According to ML-DFT (r2SCAN), a neutral N vacancy in NdMoN3 in R-3c (N-rich) has a formation enthalpy of 0.39 eV. According to ML-hybrid DFT (HSE06), a-Se₀.₆Sb₀.₁₇As₀.₁₄Si₀.₀₉ (remark: a learned potential made the glass) has an estimated bandgap energy with band tails omitted of 2.25 eV. At the ML-r2SCAN+rVV10 level, amorphous In48Zn30Sn22 oxide (remark: a learned potential made the glass) shows a tensile modulus of 109 GPa. According to ML-DD-RSH-CAM, a Ca atom occupying a Ga lattice site in triclinic LaGa₃O₆ in P-1, No. 2 (remark: further charges may be stable) has a (+1/0) donor level above the valence band of 1.50 eV. According to ML-DFT (r2SCAN), a-TiZrSiOx (Ti:Zr:Si = 77:16:7) (remark: a learned potential made the glass) has a static k value of 26.5. According to ML-DFT (r2SCAN), hexagonal K₃Ba₄Sm₃Pa₄O₂₀ in P6₃/mmc, No. 194 (remark: 4f levels left out) has an estimated bandgap energy of 3.35 eV. At the ML-r2SCAN+rVV10 level, 1L GeSe in contact with TiTe₂ shows an unrelaxed separation energy per unit area of 0.33 J/m². At the ML-DFT (r2SCAN) level, tetragonal Y₄Hf₁₆Ir₅Rh₁₅ in P4/mmm, No. 123 shows a shear modulus G of 50 GPa. According to ML-r2SCAN on a learned potential's paths, Caᵢ migration in tetragonal CaPdBN in P4/nmm, No. 129 (path: the easiest) has a migration energy barrier of 0.96 eV. According to ML-DFT (r2SCAN), Ba5Te3Pb3Se2O24 in C2/m has a shear modulus G of 36.2 GPa. At the ML-r2SCAN+rVV10 level, amorphous silicon barium zirconium oxynitride (Si₀.₆Ba₀.₂₉Zr₀.₁₁O₀.₈₀₂N₀.₆₀₅) (remark: a learned potential made the glass) shows a mass density (ρ) of 4.05 g cm⁻³. At the ML-DFT (r2SCAN) level, the orthorhombic Y₂TaIr₄Ga₃(011) surface in Amm2, No. 38 shows an E_surf of 1.69 J/m². According to ML-r2SCAN+rVV10, rhombohedral YSbSe₃ in R3m, No. 160 (remark: without LO-TO splitting) has a highest optical phonon frequency at Γ of 215 cm⁻¹. According to ML-r2SCAN+rVV10, monoclinic C₅H₅BrCuISi₂ in P2₁/c, No. 14 has an electron effective mass m* of 2.01 m₀. At the ML-DFT (r2SCAN) level, amorphous Sb71Al29 oxide (remark: a learned potential made the glass) shows a formation energy of -2.12 eV per atom. At the ML-r2SCAN+rVV10 level, rhombohedral Cs₃Na₂GeBi₂ in R-3m, No. 166 shows an estimated bandgap energy of 0.00 eV. At the ML-DFT (r2SCAN) level, the monoclinic Sr₃PtIn₃(111) surface in C2/m, No. 12 shows an E_surf of 0.58 J/m². At the ML-r2SCAN+rVV10 with HSE06 band edges level, a fcc Pd(110) contact on orthorhombic GeSe(100) (remark: this method failed a lab check) shows an n-type barrier height of 0.61 eV. According to ML-DFT (r2SCAN), the orthorhombic CuFe₃Al₂(110) surface in Cmmm, No. 65 has a work function φ of 4.31 eV. According to ML-r2SCAN+rVV10, amorphous Al76Zr24 oxynitride with 31% N (remark: a learned potential made the glass) has a tensile modulus of 167 GPa. According to ML-r2SCAN with HSE06 band edges, a PtPb₄/β-Ga₂O₃(100) Schottky contact (remark: this method failed a lab check) has an n-type barrier height of 0.42 eV. At the ML-DFT (r2SCAN) level, the monoclinic MgMn₂AlGe₂(011) surface in C2/m, No. 12 shows a work function φ of 4.05 eV. At the ML-DFT (r2SCAN) level, an isolated Mg impurity in cubic Nb in I-43m, No. 217 shows a solution energy relative to the elemental solute of 0.74 eV. According to an ML model of the study of adsorption in HSE06+D4 (starting from r2SCAN's structures), the (100) surface of LaCo2PN in Cmcm has an E_ads(H) from HSE06+D4 of -1.07 eV. At the ML-DFT (r2SCAN) level, the orthorhombic GaNbO₄(011) surface in Fddd, No. 70 (from the bulk band edges) shows an ionization energy of 7.33 eV. According to ML-r2SCAN+rVV10, triclinic Ba₄Y₄Al₂Mo₂O₂₁ in P1, No. 1 has a bulk elastic modulus of 105 GPa. At the ML-HSE06 + SOC level, the GaP₁₋ₓSbₓ (x = 0.9375)/InₓGa₁₋ₓAs (x = 0.75) interface, pseudomorphic on In₀.₂₅Ga₀.₇₅As(001) (remark: this method failed a lab check) shows a conduction-band edge of the second layer above that of the first layer of -0.86 eV. At the ML-DFT (r2SCAN) level, monoclinic Mg₃Au₆Cd in P2₁/m, No. 11 shows a shear modulus G of 24.9 GPa. According to ML-r2SCAN+rVV10, a-GaInSnOx (Ga:In:Sn = 42:29:29) (remark: a learned potential made the glass) has a formation energy of -1.86 eV per atom. According to ML-DFT (r2SCAN), a LaRh₃/BP(001) Schottky contact has an energy per unit interface area of 0.15 J/m². At the ML-DFT (r2SCAN) level, rhombohedral Zr₂TiSe in R-3m, No. 166 shows a shear modulus G of 47.8 GPa. At the ML-r2SCAN with HSE06 band edges level, a Ti₅Si₃/AlGaN₂(000-1) Schottky contact (remark: this method failed a lab check) shows an n-type barrier height of 1.65 eV.